# Surrogate-model predictions for materials that may not exist (not first-principles results)

Ca9La14SiIr14Pt2 [P3m1]; ML-r2SCAN; formation energy -0.72 eV/atom
Mg2Al5Si2As9 [P1]; ML-HSE06; formation energy -0.50 eV/atom
C4N4Au3 [Pbcn]; ML-r2SCAN+rVV10; formation energy 0.26 eV/atom
HfIn [Cmcm]; ML-r2SCAN; formation energy -0.15 eV/atom
barium magnesium nickel arsenide (Ba2MgNiAs) [P21/m]; ML-r2SCAN+rVV10; formation energy -0.56 eV/atom
scandium indium sulfide (ScIn5S4) [P-3]; ML-r2SCAN+U+rVV10; formation energy -0.83 eV/atom
Rh-Al-Mg compound Rh3AlMg [P-43m]; ML-r2SCAN; formation energy -0.62 eV/atom
Se53Sb [F-43m]; ML-HSE06; formation energy 0.02 eV/atom
CaYRu2Si4 [Pm]; ML-r2SCAN; formation energy -0.77 eV/atom
Ni2ZrSb2O4Se2 [I4/mmm]; ML-r2SCAN; formation energy -1.42 eV/atom
TeZnP [P21/c]; ML-r2SCAN; formation energy -0.24 eV/atom
Ta-Ni-Cu compound TaNi14Cu [P4/mmm]; ML-r2SCAN; formation energy -0.03 eV/atom
dysprosium thulium manganese boride (DyTm2Mn3B12) [Pbam]; ML-r2SCAN; formation energy -0.68 eV/atom
Th-W compound ThW2 [Fd-3m]; ML-r2SCAN; formation energy 0.16 eV/atom
Rb6SCl4 [Cmc21]; ML-r2SCAN+rVV10; formation energy -1.94 eV/atom
NdYB2N4 [C2]; ML-r2SCAN; formation energy -1.53 eV/atom
magnesium gallium silicide (Mg4GaSi3) [R-3m]; ML-r2SCAN; formation energy 0.02 eV/atom
InCr5Se8 [F-43m]; ML-r2SCAN; formation energy -0.80 eV/atom
calcium titanium zinc fluoride (Ca3Ti5Zn2F25) [C2/c]; ML-r2SCAN+U; formation energy -3.63 eV/atom
Lu-Hf-Zr-Bi compound Lu3HfZrBi4 [Pnma]; ML-r2SCAN; formation energy -0.58 eV/atom
Li3Mn5Ni5Ge5 [I-4m2]; ML-r2SCAN; formation energy -0.32 eV/atom
V-Ni compound V4Ni [I4/mmm]; ML-r2SCAN; formation energy -0.08 eV/atom
KTi2SeS2 [P63/mmc]; ML-r2SCAN; formation energy -1.53 eV/atom
magnesium titanium oxide (Mg5Ti13O30) [Pm]; ML-r2SCAN; formation energy -3.27 eV/atom
calcium rhodium ruthenium oxide (CaRh2RuO6) [R3]; ML-r2SCAN; formation energy -1.45 eV/atom
CsVSeS2 [P-1]; ML-r2SCAN+rVV10; formation energy -1.16 eV/atom
Zr-Mn-Ag-Pd compound Zr3Mn5Ag2Pd10 [Cmcm]; ML-r2SCAN; formation energy -0.56 eV/atom
vanadium iron lanthanum silicide (VFeLaSi) [F-43m]; ML-r2SCAN; formation energy -0.11 eV/atom
C15H16O4 [P21]; ML-r2SCAN+rVV10; formation energy -0.23 eV/atom
H16C29S9N4O6 [P-1]; ML-r2SCAN+rVV10; formation energy -0.02 eV/atom
Zn-Co compound ZnCo3 [I-42d]; ML-r2SCAN; formation energy 0.06 eV/atom
Cs4NaTiWO3F9 [Pm]; ML-r2SCAN; formation energy -3.13 eV/atom